Values estimated by a neural network for possibly hypothetical materials

PrScO3(100) on ZnSnP2(101)
functional: ML-r2SCAN+rVV10 with HSE06 band edges
remark: 4f levels left out
valence band offset (PrScO3 relative to ZnSnP2): -2.6 eV

I4/mmm Sr4As2O(001) on R-3m RbTmO2(0001)
functional: ML-r2SCAN+rVV10 with HSE06 band edges
remark: 4f levels left out
valence band offset (Sr4As2O relative to RbTmO2): -1.2 eV

Pm-3m K3AuO(110) on I-42d CuInSe2(103)
functional: ML-r2SCAN+rVV10 with HSE06 band edges
valence band offset (K3AuO relative to CuInSe2): 0.1 eV

HgCdTe2(100) [zincblende (110)] on NaF(100)
functional: ML-r2SCAN+rVV10 with HSE06 band edges
valence band offset (HgCdTe2 relative to NaF): 4.2 eV

P2/c MgWO4(010) on I41/a CaMoO4(101), fit 2
functional: ML-r2SCAN+rVV10 with HSE06 band edges
valence band offset (MgWO4 relative to CaMoO4): -0.3 eV

R-3m NaTlO2(10-14) on R-3c Ba3W2O9(01-12)
functional: ML-r2SCAN+rVV10 with HSE06 band edges
valence band offset (NaTlO2 relative to Ba3W2O9): 0.9 eV

AgBr(100) on orthorhombic BaTiO3(010)
functional: ML-r2SCAN+rVV10 with HSE06 band edges
valence band offset (AgBr relative to BaTiO3): 1.2 eV

InGaSb2(001) [zincblende (100)] on SnO2(101)
functional: ML-r2SCAN+rVV10 with HSE06 band edges
valence band offset (InGaSb2 relative to SnO2): 3.2 eV

PbS(100) on InGaO3(0001)
functional: ML-r2SCAN+rVV10 with HSE06 band edges
valence band offset (PbS relative to InGaO3): 3.3 eV

R-3m B6P(01-12) on Fm-3m PbS(100), fit 2
functional: ML-r2SCAN+rVV10 with HSE06 band edges
valence band offset (B6P relative to PbS): -1.3 eV

LiBr(100) on tetragonal PbTiO3(100)
functional: ML-r2SCAN+rVV10 with HSE06 band edges
valence band offset (LiBr relative to PbTiO3): 0.0 eV

F-43m BeTe(110) on Pnna GeAsSe(001)
functional: ML-r2SCAN+rVV10 with HSE06 band edges
valence band offset (BeTe relative to GeAsSe): 0.6 eV